Provenance: each value below was estimated by a machine-learned model emulating the named method, and none was calculated or measured. Some random noise has been added.

The table lists the estimated HSE06 pair binding energy (neutral charge states, negative if unbound) for the first-neighbour pair formed by substitutional Sr on the Ge site and Y occupying one Ge site in germanium as about 2.25 eV.
With the estimated HSE06 functional, the neutral-pair binding energy for the nearest-neighbour pair of a single Zn atom replacing Ge and Br on the Si sublattice in SiGe works out to 2.3 eV.
What does estimated r2SCAN give for the energy of segregation (dopant at the optimal interface site minus dopant in the semiconductor) of WN on Si(110) with one Ta atom in an interstitial position at the interface (remark: an idealized interface)? about -1.8 eV.
The estimated HSE06 result for the binding energy of the added interstitial of the defect in silicon made by adding a single Cu interstitial to the dopant-decorated vacancy Te4V (remark: all defects neutral) is 1.1 eV.
For the pair binding energy (neutral charge states, negative if unbound) for silicon containing one Ni atom in an interstitial position and an interstitial Al atom as nearest neighbours, the estimated HSE06 value is about 1.0 eV.
Property: neutral-state binding energy; system: one Bi atom in place of a host Sr atom immediately neighbouring Cr occupying one Sr site in SrTiO3; estimated HSE06 value: about 0.6 eV.
For F at an interstitial site at the interface that Si(001) forms with TaPt2 (remark: an idealized interface), we find the estimated r2SCAN segregation energy (negative when the best interface site is more stable than a site inside the semiconductor) to be -2.3 eV.
Property: relaxed separation work; system: Y2O3(110) (bixbyite structure) coated with V(110), with an amount of N equivalent to 0.58 ML at the boundary (remark: this method failed a lab check: a work of adhesion's change between two substrates); estimated r2SCAN+rVV10 value: 1.51 J/m².
Result for the W_i defect at the Ge(001) face beneath a layer of YB2 (remark: an idealized interface), estimated r2SCAN level, segregation energy (energy change on moving the dopant from inside the semiconductor to its most stable interface site): -2.90 eV.
